Values estimated by a neural network for real and hypothetical materials (not first-principles results):

amorphous germanium-arsenic-selenium-sulfur (8 at.% Ge, 15 at.% As, 53 at.% Se and 24 at.% S) / an ML model of a learned potential / density: 3.61 g/cm³
a-Nb₁₇.₆Ti₇.₂La₆.₆O₆₈.₅ / ML-r²SCAN+rVV10 (remark: a learned potential made the glass) / formation energy: -3.17 eV/atom
NiSc₂SbO₆ (P3̄1m) / ML-r²SCAN+U / plasma frequency: 1.53 eV
AuHgSn (F4̄3m) / ML-r2SCAN meta-GGA / plasma energy in r2SCAN: 7.17 eV
a-Mg₂₇.₅Pb₁₃.₅B₇.₂O₅₁.₈ / ML-r²SCAN+rVV10 (remark: a learned potential made the glass) / formation energy: -2.39 eV/atom
P63/mmc VP(10-10) on Pnma SrSnO3(010) / ML-r²SCAN+rVV10 with HSE06 band edges (remark: this method failed a lab check) / electron barrier: 0.41 eV
Sc₅Si₄ (Cmce) / ML-r2SCAN meta-GGA / estimated band gap: 0.00 eV
Mg₃Cr₄(PO₄)₆(001) slab (P1̄), from the bulk band edges / ML-r²SCAN+U / ionization energy: 6.71 eV
Si₂N₂O (010) [Cmc2₁] with a CdO (100) [Fm3̄m] overlayer, fit 4 / ML-r²SCAN+rVV10 with HSE06 band edges / valence offset (film less substrate): -0.30 eV
fcc Pt, dilute Al solute / ML-r2SCAN meta-GGA / heat of solution from its element: -2.96 eV
HfNi2Ga on SiGe(110) / ML-r2SCAN meta-GGA / interface energy: 0.48 J/m²
BaMg₂Ag₂Al₂ (P4/nmm) / ML-r2SCAN meta-GGA / plasma frequency: 4.93 eV
AlInCu₅Ir (P3m1) / ML-r2SCAN meta-GGA / bulk modulus: 158 GPa
RuPt₁₀Rh₇ (P4₂/mbc) / ML-r2SCAN meta-GGA / estimated band gap: 0.00 eV
SrMg₂N₂ (0001) [P3̄m1] with an InP (110) [F4̄3m] overlayer / ML-r²SCAN+rVV10 (remark: this method failed a lab check) / work of separation: 0.78 J/m²
AlAs₀.₅P₀.₅/In₀.₆₈₇₅Ga₀.₃₁₂₅P, (001) orientation, at the in-plane lattice constant of InP / ML-HSE06 + spin-orbit coupling (remark: this method failed a lab check) / electron barrier from the first layer into the second: -0.03 eV